ML-r²SCAN+rVV10 predicts that bilayer LaTaI (remark: this method failed a lab check) has an ideal work of separation of 0.29 J m-2.